Machine-learning estimates, not calculations

cubic YNiBi (110)/cubic CuCl (110)
functional: surrogate r2SCAN+rVV10
work of separation: 1.2 J/m²

cubic HfC (100)/cubic Cs2PbCl6 (100)
functional: surrogate r2SCAN+rVV10
remark: this method failed a lab check: work of separation
work of separation: 0.3 J/m²

β-W (110)/TaN (10-10) (P-6m2)
functional: surrogate r2SCAN+rVV10
work of separation: 3.9 J/m²

tetragonal Ta2Ni (110)/hcp Er (10-11)
functional: surrogate r2SCAN+rVV10
work of separation: 3.8 J/m²

Fm-3m HfN(100) on I4/mmm NbGa3(101)
functional: surrogate r2SCAN+rVV10
work of separation: 2.2 J/m²

tetragonal Ti4O5 (001)/tetragonal WSi2 (001)
functional: surrogate r2SCAN+rVV10
work of separation: 2.6 J/m²

hexagonal CrSb (0001)/cubic Mo3Ga (111)
functional: surrogate r2SCAN+rVV10
work of separation: 4.2 J/m²

Pm-3m FeRh(110) on Fm-3m PbF2(111)
functional: surrogate r2SCAN+rVV10
remark: this method failed a lab check: work of separation
work of separation: 1.1 J/m²